Estimated by a model fitted to DFT

When interstitial Fe diffusion in monoclinic hafnium oxide (+1 charge state) is calculated with ML-estimated r2SCAN, the migration barrier is 2.92 eV.
When a complex of substitutional N on the S site and substitutional Y on the W site in 2H-tungsten disulfide [No. 194] is calculated with ML-HSE06, the association energy for Fermi level at the conduction band minimum (positive = bound) is -0.71 eV.
When a complex of Cu in an interstitial position and H in an interstitial position in silicon (Si) is calculated with estimated HSE06, the association energy for Cu_i^1+ + H_i^1+ → (Cu_i–H_i)^2+ (positive = bound) is -0.21 eV.
When C on O's site next to Li on Ge's site in α-quartz GeO2 [P3121] is calculated with ML-estimated HSE06, the association energy for C_O^0 + Li_Ge^1- → (C_O–Li_Ge)^1- (positive = bound) is 3.86 eV.